# Values estimated by a neural network for possibly hypothetical materials (not simulated directly)

ML-r²SCAN run on largely disordered Ag3Ru/a-ZrO2 interface (remark: a learned potential made the glass; this method failed a lab check) finished: eWF = 4.25 eV
ML-r²SCAN run on crystalline Rh3Nb/a-HfSiO4 interface, interfacial oxygen 2 nm⁻² (remark: a learned potential made the glass; this method failed a lab check) finished: eWF = 4.89 eV
ML-r²SCAN run on crystalline Mo3Pd on amorphous ZrO2 (remark: a learned potential made the glass; this method failed a lab check) finished: eWF = 4.05 eV
ML-r²SCAN run on Sb3Ru/a-ZrO2 interface, interfacial oxygen 2 nm⁻² (remark: a learned potential made the glass; this method failed a lab check) finished: eWF = 4.84 eV
ML-r²SCAN run on crystalline MoW/a-HfO2 interface (remark: a learned potential made the glass; this method failed a lab check) finished: eWF = 3.95 eV
ML-r²SCAN run on crystalline Al3PtC4 on amorphous HfO2 (remark: a learned potential made the glass; this method failed a lab check) finished: eWF = 3.74 eV
ML-r²SCAN run on crystalline Mo3Ta/a-ZrO2 interface, interfacial oxygen 4.5 nm⁻² (remark: a learned potential made the glass; this method failed a lab check) finished: eWF = 4.07 eV
ML-r²SCAN run on Zr3Pt on amorphous HfO2 with 4.5 O/nm² between them (remark: a learned potential made the glass; this method failed a lab check) finished: eWF = 3.57 eV
ML-r²SCAN run on crystalline WZrN2/a-ZrO2 interface (remark: a learned potential made the glass; this method failed a lab check) finished: eWF = 4.16 eV
ML-r²SCAN run on largely disordered CrMg/a-ZrO2 interface, interfacial oxygen 7 nm⁻² (remark: a learned potential made the glass; this method failed a lab check) finished: eWF = 3.52 eV
ML-r²SCAN run on La3Al/a-ZrO2 interface (remark: a learned potential made the glass; this method failed a lab check) finished: eWF = 3.57 eV
ML-r²SCAN run on largely disordered W3La/a-Al2O3 interface (remark: a learned potential made the glass; this method failed a lab check) finished: eWF = 3.44 eV
ML-r²SCAN run on IrCd on amorphous Al2O3 (remark: a learned potential made the glass; this method failed a lab check) finished: eWF = 3.99 eV
ML-r²SCAN run on crystalline NbTaC2/a-HfO2 interface (remark: a learned potential made the glass; this method failed a lab check) finished: eWF = 4.00 eV
ML-r²SCAN run on BeGa on amorphous Al2O3 (remark: a learned potential made the glass; this method failed a lab check) finished: eWF = 3.77 eV
ML-r²SCAN run on Tc3Bi/a-SiO2 interface (remark: a learned potential made the glass; this method failed a lab check) finished: eWF = 4.13 eV
ML-r²SCAN run on SnSr/a-Al2O3 interface (remark: a learned potential made the glass; this method failed a lab check) finished: eWF = 3.29 eV
ML-r²SCAN run on crystalline MoV/a-Al2O3 interface (remark: a learned potential made the glass; this method failed a lab check) finished: eWF = 4.14 eV
ML-r²SCAN run on crystalline vanadium carbide/a-HfO2 interface, interfacial oxygen 2 nm⁻² (remark: a learned potential made the glass; this method failed a lab check) finished: eWF = 5.21 eV
ML-r²SCAN run on Tl3Ni/a-HfO2 interface (remark: a learned potential made the glass; this method failed a lab check) finished: eWF = 3.87 eV
ML-r²SCAN run on crystalline Pd3Ir/a-ZrO2 interface, interfacial oxygen 4.5 nm⁻² (remark: a learned potential made the glass; this method failed a lab check) finished: eWF = 5.73 eV
ML-r²SCAN run on AgHf on amorphous ZrO2 (remark: a learned potential made the glass; this method failed a lab check) finished: eWF = 3.72 eV
ML-r²SCAN run on crystalline Re3Fe/a-HfSiO4 interface, interfacial oxygen 2 nm⁻² (remark: a learned potential made the glass; this method failed a lab check) finished: eWF = 4.77 eV
ML-r²SCAN run on crystalline aluminum/a-SiO2 interface (remark: a learned potential made the glass; this method failed a lab check) finished: eWF = 3.87 eV
ML-r²SCAN run on RhZr/a-ZrO2 interface (remark: a learned potential made the glass; this method failed a lab check) finished: eWF = 3.79 eV
ML-r²SCAN run on Tc3Ag/a-ZrO2 interface (remark: a learned potential made the glass; this method failed a lab check) finished: eWF = 4.08 eV
ML-r²SCAN run on TiZn/a-ZrO2 interface, interfacial oxygen 4.5 nm⁻² (remark: a learned potential made the glass; this method failed a lab check) finished: eWF = 3.80 eV
ML-r²SCAN run on Pt3Tl/a-Al2O3 interface (remark: a learned potential made the glass; this method failed a lab check) finished: eWF = 4.70 eV
ML-r²SCAN run on CoPd/a-HfSiO4 interface, interfacial oxygen 2 nm⁻² (remark: a learned potential made the glass; this method failed a lab check) finished: eWF = 5.26 eV
ML-r²SCAN run on crystalline Mo3Ti on amorphous SiO2 (remark: a learned potential made the glass; this method failed a lab check) finished: eWF = 4.10 eV
ML-r²SCAN run on crystalline Nb3HfC4/a-Al2O3 interface (remark: a learned potential made the glass; this method failed a lab check) finished: eWF = 3.99 eV
ML-r²SCAN run on crystalline TaLuN2/a-SiO2 interface (remark: a learned potential made the glass; this method failed a lab check) finished: eWF = 4.14 eV